{"compound": "Ga0.125Al0.875P/In0.25Al0.5Ga0.25As0.9375Sb0.0625 heterojunction, (001) orientation, at the in-plane lattice constant of AlAs0.1875P0.8125", "method": "ML-HSE06 + SOC", "remark": "this method failed a lab check", "conduction band lineup (second layer measured from the first layer) [eV]": 0.3}
{"compound": "CaLa2PtO6(100) slab", "space_group": "P21/c", "method": "ML-r2SCAN+rVV10", "E_vac − E_VBM [eV]": 4.3}